Estimated by a model fitted to DFT

1. hexagonal MoN(11-20) on a hexagonal Pt2B(0001) substrate: ML-predicted r2SCAN+rVV10 separation work 3.3 J m⁻²
2. orthorhombic Cd2GeAs4(001) on an α-CdP2(100) substrate: ML-predicted r2SCAN+rVV10 separation work 0.5 J m⁻²
3. tetragonal Ta2B(211) on a hexagonal NbAu2(10-11) substrate: ML-predicted r2SCAN+rVV10 separation work 4.2 J m⁻²
4. orthorhombic Zn2SnO4(010) [spinel (110)] on a SiC(110) (F-43m) substrate: ML-predicted r2SCAN+rVV10 separation work 4.6 J m⁻²
5. fluorite-type PtIn2(111) on a hexagonal SrP(10-10) substrate: ML-predicted r2SCAN+rVV10 (remark: this method failed a lab check: work of separation) separation work 1.4 J m⁻²
6. α-NdB3O6(10-1) on an orthorhombic PdS2(001) substrate: ML-predicted r2SCAN+rVV10 separation work 0.4 J m⁻²
7. Fm-3m Co2FeAl(110) on R-3m NaInSe2(01-12): ML-predicted r2SCAN+rVV10 (remark: this method failed a lab check: work of separation) separation work 1.5 J m⁻²
8. fcc Au(100) on a MAX-phase Zr2InN(0001) substrate: ML-predicted r2SCAN+rVV10 separation work 4.1 J m⁻²
9. tetragonal Nb3Si2(100) on a β-W(110) substrate: ML-predicted r2SCAN+rVV10 separation work 4.5 J m⁻²
10. RuAl(110)/N-terminated Ta2N(−12−11) (ε-Fe2N type) interface: ML-predicted r2SCAN+rVV10 (remark: this method has passed no lab check, and failed one on pairs that react) ideal work of separation (W_sep) 4 J m⁻²
11. P-3m1 CaZn2P2(10-11) on I41/a CaMoO4(101): ML-predicted r2SCAN+rVV10 separation work 0.7 J m⁻²
12. tetragonal FeNi(100) on a cubic Si(100) substrate: ML-predicted r2SCAN+rVV10 (remark: this method failed a lab check: work of separation) separation work 3.7 J m⁻²